# A fitted model's guesses for known or invented materials

Calculations on TmPm$_3$ (P6$_3$/mmc, No. 194) with ML-DFT-r2SCAN yield a formation energy per atom of 0.02 eV atom⁻¹.
Calculations on a-Si$_{0.46}$Y$_{0.33}$P$_{0.21}$O$_{1.94}$ with ML-r²SCAN+rVV10 (remark: a learned potential made the glass) yield a material density of 3.34 g cm⁻³.
With ML-DFT-r2SCAN, we obtain for AlIr$_2$HfCa (Cmc2$_1$, No. 36) a Drude plasma energy ħΩ_p of 3.21 eV.
Calculations on monoclinic arsenic telluride (100) on Cu3Au-type NbIr$_3$ (110) with ML-r²SCAN+rVV10 (remark: this method failed a lab check) yield a W$_{sep}$ of 3.15 J/m^2.
With ML-DFT-r2SCAN, we obtain for the (001) surface of Nd2IrRhSi2 (P-4m2) a r²SCAN ΔE$_{ads}$(F) of -2.26 eV.
Calculations on the interface between Ca$_2$In and AlGaAs$_2$ (110) with ML-r²SCAN with HSE06 band edges (remark: this method failed a lab check) yield an electron Schottky barrier of 0.74 eV.
With ML-DFT-HSE06, we obtain for the BiSbS$_3$(001) surface (Pnma, No. 62) (from the bulk band edges) an ionization potential of 6.13 eV.
With ML-r²SCAN+rVV10, we obtain for orthorhombic NdRhO$_3$ (001) on cubic HfRu (100) (remark: this method failed a lab check) a W$_{sep}$ of 4.75 J/m^2.
With ML-r²SCAN+rVV10, we obtain for cubic ruthenium aluminide (100) on tetragonal NbRu (101) (remark: this method failed a lab check) a W$_{sep}$ of 5.84 J/m^2.
Calculations on Bi$_3$AsO$_7$ (P$\bar{1}$, No. 2) with ML-DFT-HSE06 yield an estimated band-gap energy of 3.46 eV.
Calculations on Al-site Sc (Sc$_{Al}$) in Al$_2$SnB$_2$O$_6$F$_2$ (I4$_1$/amd, No. 141) with ML-r²SCAN with HSE06 band edges (remark: further charges may be stable) yield a (0/-1) thermodynamic transition level above the valence band edge of 4.84 eV.
Calculations on IrAg$_2$SrCsTe$_3$ (P2$_1$/m, No. 11) with ML-DFT-r2SCAN yield a formation energy per atom of -0.72 eV atom⁻¹.
With ML-HSE06 on a learned potential's paths, we obtain for O vacancy (Vac$_{O}$) diffusion in ScB$_3$O$_6$ (Ibam, No. 72) (ion charge: 2, path: the easiest) an activation barrier for hopping of 0.81 eV.
With ML-DFT-r2SCAN, we obtain for IrMgBaSb$_2$ (P4/mmm, No. 123) a Drude plasma energy ħΩ_p of 3.27 eV.
With ML-r²SCAN+rVV10, we obtain for ZnIn2Se4 (P4/mmm) an incompressibility of 42.6 GPa.
With ML-HSE06 + SOC, we obtain for the In$_{0.375}$Ga$_{0.625}$As$_{0.4375}$Sb$_{0.5625}$/In$_x$Ga$_{1-x}$Sb (x = 0.125) interface grown on GaSb(001) (remark: this method failed a lab check) an electron barrier from In$_{0.375}$Ga$_{0.625}$As$_{0.4375}$Sb$_{0.5625}$ into In$_{0.125}$Ga$_{0.875}$Sb of 0.40 eV.